Formula, Theory, Remark, Valence band offset of the first layer with respect to the second layer [eV]
In0.5625Al0.4375As/In0.3125Ga0.6875As interface (substrate: InAs0.125P0.875(110)), ML-HSE06 + SOC, this method failed a lab check, -0.30
In0.3125Ga0.6875As/In0.3125Al0.6875P on GaAs(001), ML-HSE06 + SOC, this method failed a lab check, 0.93
In0.875Ga0.125As/In0.25Al0.75As0.5625Sb0.4375 interface (substrate: InP(110)), ML-HSE06 + SOC, this method failed a lab check, 0.01
In0.8125Ga0.1875As/In0.625Al0.3125Ga0.0625As interface (substrate: GaAs(001)), ML-HSE06 + SOC, this method failed a lab check, 0.22